Machine-learning estimates for possibly hypothetical materials (not first-principles results):

Compound	Theory	Remark	Hole barrier from the first layer into the second [eV]
LaAl0.75Lu0.25O3/KTa0.5Nb0.5O3 on K0.5Na0.5TaO3(001)	an ML model of a dielectric-dependent hybrid + spin-orbit coupling	this method failed a lab check	0.2
LaScO₃/NaTaO₃ heterostructure, (001) orientation, at the in-plane lattice constant of NdScO₃	an ML model of a dielectric-dependent hybrid + spin-orbit coupling	this method failed a lab check	0.0
KTaₓNb₁₋ₓO₃ (x = 0.75)/NaₓAg₁₋ₓTaO₃ (x = 0.5) heterostructure, (001) orientation, at the in-plane lattice constant of PbZr₀.₂₅Ti₀.₇₅O₃	an ML model of a dielectric-dependent hybrid + spin-orbit coupling	this method failed a lab check	-0.5
SrHfₓTi₁₋ₓO₃ (x = 0.75)/BaHfₓSn₁₋ₓO₃ (x = 0.5) heterostructure, (001) orientation, at the in-plane lattice constant of BaSnO₃	an ML model of a dielectric-dependent hybrid + spin-orbit coupling	this method failed a lab check	0.3
KNbO3/Ba0.5Pb0.5HfO3 on BaSnO3(001)	an ML model of a dielectric-dependent hybrid + spin-orbit coupling	this method failed a lab check	-0.2
PbHfₓGe₁₋ₓO₃ (x = 0.25)/KNbO₃ heterostructure, (001) orientation, at the in-plane lattice constant of PbSn₀.₅Ti₀.₅O₃	an ML model of a dielectric-dependent hybrid + spin-orbit coupling	this method failed a lab check	0.6
LaLuO₃/Ba₀.₅Sr₀.₅Zr₀.₂₅Hf₀.₇₅O₃ heterostructure, (001) orientation, at the in-plane lattice constant of PbSnO₃	an ML model of a dielectric-dependent hybrid + spin-orbit coupling	this method failed a lab check	0.9
KTaO₃/SrHfₓSn₁₋ₓO₃ (x = 0.5) heterostructure, (001) orientation, at the in-plane lattice constant of SrTiO₃	an ML model of a dielectric-dependent hybrid + spin-orbit coupling	this method failed a lab check	0.4
β-AlScO₃/β-AlInₓGa₁₋ₓO₃ (x = 0.25) heterostructure, (010) orientation, at the in-plane lattice constant of β-Ga₂O₃	an ML model of a dielectric-dependent hybrid + spin-orbit coupling	this method failed a lab check	0.1
β-(InₓGa₁₋ₓ)₂O₃ (x = 0.125)/β-Al₀.₇₅In₀.₅Ga₀.₇₅O₃ heterostructure, (001) orientation, at the in-plane lattice constant of β-Al₁.₂₅Ga₀.₇₅O₃	an ML model of a dielectric-dependent hybrid + spin-orbit coupling	this method failed a lab check	-0.1
CaSnO₃/SrGeO₃ heterostructure, (001) orientation, at the in-plane lattice constant of SrTiO₃	an ML model of a dielectric-dependent hybrid + spin-orbit coupling	this method failed a lab check	-0.8
AgNbO3/SrTiO3 on Sr0.5Pb0.5TiO3(001)	an ML model of a dielectric-dependent hybrid + spin-orbit coupling	this method failed a lab check	0.5